# Values estimated by a neural network

According to ML-r2SCAN, Au3Pt6Ni6Cu5Fe2 in I-4m2 has a bulk modulus of 201 GPa.

At the ML-r2SCAN level, Li5La2Sc3Ge5Ir2Pt3 in F-43m shows a bulk modulus of 109 GPa.

According to ML-r2SCAN, Cu22AgSc6 in Fm-3m has a bulk modulus of 125 GPa.

At the ML-r2SCAN level, CaY2Si2Ag10Sb2 in P312 shows a bulk modulus of 82 GPa.

According to ML-r2SCAN, Zn11IrSr in P-1 has a bulk modulus of 86 GPa.

According to ML-r2SCAN+rVV10, Zn3TeSe2 in Imm2 has a bulk modulus of 62 GPa.

At the ML-r2SCAN+rVV10 level, Sr3TeSe2 in P-3m1 shows a bulk modulus of 42.9 GPa.

According to ML-r2SCAN, Sr3In4MnLa2 in P-4m2 has a bulk modulus of 35.6 GPa.